Estimated by a model fitted to DFT

{"formula": "Pnma ZrGe(110) on I4/mmm HfH2(101)", "xc": "ML-predicted r²SCAN+rVV10", "separation work [J/m^2]": 1.86}
{"formula": "cubic MgAl₂O₄(111) deposited on rhombohedral MgB₉N(0001)", "xc": "ML-predicted r²SCAN+rVV10", "separation work [J/m^2]": 2.89}
{"formula": "hexagonal MgB₂(101̄1) deposited on hexagonal Re(101̄1)", "xc": "ML-predicted r²SCAN+rVV10", "separation work [J/m^2]": 4.45}
{"formula": "I4/mmm NbGa3(112) on Fd-3m MgSc2S4(100)", "xc": "ML-predicted r²SCAN+rVV10", "remark": "this method failed a lab check: work of separation", "separation work [J/m^2]": 1.24}
{"formula": "β-K₂SO₄(100) deposited on hexagonal BN(0001)", "xc": "ML-predicted r²SCAN+rVV10", "separation work [J/m^2]": 0.22}
{"formula": "orthorhombic SrCO₃(001) deposited on trigonal CaMg₂N₂(0001)", "xc": "ML-predicted r²SCAN+rVV10", "separation work [J/m^2]": 0.8}
{"formula": "R-3c LaCuO3(01-12) on Fd-3m YPt2(100)", "xc": "ML-predicted r²SCAN+rVV10", "separation work [J/m^2]": 5.35}
{"formula": "cubic SiGe(110) deposited on orthorhombic Pb₃O₄(100)", "xc": "ML-predicted r²SCAN+rVV10", "separation work [J/m^2]": 2.34}
{"formula": "orthorhombic Pd₂B(010) deposited on tetragonal K₂PdCl₄(001)", "xc": "ML-predicted r²SCAN+rVV10", "remark": "this method failed a lab check: work of separation", "separation work [J/m^2]": 0.66}
{"formula": "LaAlO₃(101̄0)/Au(111) interface", "xc": "ML-predicted r²SCAN+rVV10", "remark": "this method failed a lab check: a work of adhesion's change between two substrates", "ideal work of separation (W_sep) [J/m^2]": 0.75}
{"formula": "CsCl-type HoHg(100) deposited on TaN(101̄0) [P6̄2m]", "xc": "ML-predicted r²SCAN+rVV10", "separation work [J/m^2]": 3.97}
{"formula": "trigonal BaSb₂O₆(112̄0) deposited on palmierite-type Ba₃P₂O₈(0001)", "xc": "ML-predicted r²SCAN+rVV10", "separation work [J/m^2]": 0.54}
{"formula": "TaB(111)/Nb(110) interface", "xc": "ML-predicted r²SCAN+rVV10", "remark": "this method has passed no lab check, and failed one on pairs that react", "ideal work of separation (W_sep) [J/m^2]": 4.76}
{"formula": "cubic CoSi(110) deposited on hexagonal WN(101̄2)", "xc": "ML-predicted r²SCAN+rVV10", "separation work [J/m^2]": 4.34}
{"formula": "Pnma TiSi(110) on C2/c Cu6Sn5(100)", "xc": "ML-predicted r²SCAN+rVV10", "separation work [J/m^2]": 2.38}
{"formula": "NaTaO₃(010)/Ti(0001) interface", "xc": "ML-predicted r²SCAN+rVV10", "remark": "this method failed a lab check: a work of adhesion's change between two substrates", "ideal work of separation (W_sep) [J/m^2]": 1.43}